Estimates for ideal, clean interfaces

PdCoO$_{2}$(0001) deposited on BaMg$_{2}$Bi$_{2}$(0001) / ML-r2SCAN+rVV10 (remark: this method failed a lab check: work of separation) / work of separation: 2.8 J/m²
NdPt$_{2}$(111) deposited on HoS(100) / ML-r2SCAN+rVV10 / work of separation: 1.9 J/m²
Fm-3m MgS(100) on F-43m InSb(110) / ML-r2SCAN+rVV10 / work of separation: 0.2 J/m²
Ti$_{2}$N(210) deposited on Zr(10-10) / ML-r2SCAN+rVV10 / work of separation: 3.9 J/m²
Cu(111) deposited on Nb$_{4}$N$_{5}$(100) / ML-r2SCAN+rVV10 / work of separation: 2.1 J/m²
MoP(10-11) deposited on Zn(10-10) / ML-r2SCAN+rVV10 / work of separation: 2.5 J/m²
ScS(100) deposited on RuSe$_{2}$(100) / ML-r2SCAN+rVV10 (remark: this method failed a lab check: work of separation) / work of separation: 1.3 J/m²
BaSnO$_{3}$(110) deposited on ScF$_{3}$(100) / ML-r2SCAN+rVV10 / work of separation: 1.9 J/m²